Estimates for ideal, clean interfaces

At the ML-r2SCAN+rVV10 level, bismuth ruthenate (100) on top of magnesium silicon nitride (010) (remark: this method failed a lab check: work of separation) shows an ideal work of separation (W_sep) of 2.26 J/m2.
According to ML-r2SCAN+rVV10, Fd-3m SrPd2(111) on P63/mmc Ti3Al(0001) has an ideal work of separation (W_sep) of 2.56 J/m2.
According to ML-r2SCAN+rVV10, niobium monoboride (001) on top of yttrium disilicate (010) (remark: this method failed a lab check: work of separation) has an ideal work of separation (W_sep) of 1.46 J/m2.
At the ML-r2SCAN+rVV10 level, aluminum (100) on top of barium stannate (110) (remark: this method failed a lab check: work of separation) shows an ideal work of separation (W_sep) of 2.07 J/m2.
At the ML-r2SCAN+rVV10 level, P63/mmc Hf(0001) on P42/mnm GeO2(110) (remark: this method failed a lab check: work of separation) shows an ideal work of separation (W_sep) of 3.38 J/m2.
According to ML-r2SCAN+rVV10, iridium (110) on top of thallium indium diselenide (100) (remark: this method failed a lab check: work of separation) has an ideal work of separation (W_sep) of 1.84 J/m2.
According to ML-r2SCAN+rVV10, Zn(0001) on WSi2(101) (molybdenum disilicide structure) (remark: this method has passed no lab check, and failed one on pairs that react) has a separation work of 1.87 J/m2.
At the ML-r2SCAN+rVV10 level, iron monoboride (210) on top of sodium yttrium sulfide (101̄4) (remark: this method failed a lab check: work of separation) shows an ideal work of separation (W_sep) of 1.16 J/m2.
According to ML-r2SCAN+rVV10, Fm-3m Ag(111) on Fdd2 Y3Ge5(001) has an ideal work of separation (W_sep) of 1.61 J/m2.
At the ML-r2SCAN+rVV10 level, tantalum carbide (100) on top of lanthanum monosulfide (100) shows an ideal work of separation (W_sep) of 1.27 J/m2.
According to ML-r2SCAN+rVV10, lanthanum niobate (221̄) on top of Ag₂BaGeS₄ (100) has an ideal work of separation (W_sep) of 1 J/m2.
According to ML-r2SCAN+rVV10, hafnium diboride (112̄0) on top of Mo₃Ga (100) has an ideal work of separation (W_sep) of 4.12 J/m2.
At the ML-r2SCAN+rVV10 level, Sb₂Te (0001) on top of body-centered cubic tungsten (111) shows an ideal work of separation (W_sep) of 2.96 J/m2.
At the ML-r2SCAN+rVV10 level, LaSb₅O₁₂ (101̄4) on top of rubidium hexachlorostannate (110) shows an ideal work of separation (W_sep) of 0.38 J/m2.
At the ML-r2SCAN+rVV10 level, lanthanum monoselenide (100) on top of TiRe (110) shows an ideal work of separation (W_sep) of 2.33 J/m2.
At the ML-r2SCAN+rVV10 level, P63/mmc Ti3Al(0001) on Fm-3m AcH2(111) shows an ideal work of separation (W_sep) of 2.22 J/m2.
At the ML-r2SCAN+rVV10 level, iron monoboride (001) on top of cobalt disilicide (110) shows an ideal work of separation (W_sep) of 3.6 J/m2.
At the ML-r2SCAN+rVV10 level, BaNb₇O₉ (001) on top of Ba₂ZrO₄ (110) (remark: this method failed a lab check: work of separation) shows an ideal work of separation (W_sep) of 1.01 J/m2.
At the ML-r2SCAN+rVV10 level, TiRu (100) on top of niobium arsenide (001) shows an ideal work of separation (W_sep) of 4.52 J/m2.
According to ML-r2SCAN+rVV10, indium phosphide (110) on top of platinum diarsenide (100) has an ideal work of separation (W_sep) of 1.45 J/m2.
According to ML-r2SCAN+rVV10, Ti₄O₅ (001) on top of vanadium (100) has an ideal work of separation (W_sep) of 4.57 J/m2.
At the ML-r2SCAN+rVV10 level, platinum digermanide (110) on top of cobalt disilicide (110) shows an ideal work of separation (W_sep) of 2.04 J/m2.
At the ML-r2SCAN+rVV10 level, barium orthoplumbate (001) on top of TcP₃ (100) shows an ideal work of separation (W_sep) of 0.54 J/m2.
According to ML-r2SCAN+rVV10, rhodium (111) bonded to ruthenium monosilicide (110) (remark: this method has passed no lab check, and failed one on pairs that react) has a separation work of 4.61 J/m2.
According to ML-r2SCAN+rVV10, NbRh₃ (100) on top of germanium selenide (100) (remark: this method failed a lab check: work of separation) has an ideal work of separation (W_sep) of 2.37 J/m2.
According to ML-r2SCAN+rVV10, tin (110) on top of NbIr (100) has an ideal work of separation (W_sep) of 3.43 J/m2.
At the ML-r2SCAN+rVV10 level, copper tantalum sulfide (110) on top of silicon carbide (110) (F4̄3m) shows an ideal work of separation (W_sep) of 1.39 J/m2.
At the ML-r2SCAN+rVV10 level, Fm-3m NdSe(100) on Pnma MoO3(100) (remark: this method failed a lab check: work of separation) shows an ideal work of separation (W_sep) of 1.69 J/m2.
According to ML-r2SCAN+rVV10, holmium monosulfide (100) on top of molybdenum phosphide (0001) has an ideal work of separation (W_sep) of 2.64 J/m2.
According to ML-r2SCAN+rVV10, zirconium diboride (0001) on top of YPt₂ (111) has an ideal work of separation (W_sep) of 4.95 J/m2.
At the ML-r2SCAN+rVV10 level, niobium-tin (111) on top of ceria (111) (remark: this method failed a lab check: work of separation) shows an ideal work of separation (W_sep) of 2.32 J/m2.
According to ML-r2SCAN+rVV10, nickel diantimonide (010) on top of copper (111) has an ideal work of separation (W_sep) of 1.8 J/m2.